{"formula": "BaTa2F12", "sg": "P1, triclinic", "xc": "ML-r²SCAN", "static permittivity": 6.6}